# Properties predicted by machine learning for known or invented materials

We ran ML-r2SCAN on Nb4GeV2N (space group C2/m) and found that its optical reflectivity R at 550 nm is 56.4 %.
When V5Al (space group Cmmm) is calculated with ML-r2SCAN, the optical reflectivity R at 550 nm is 53.6 %.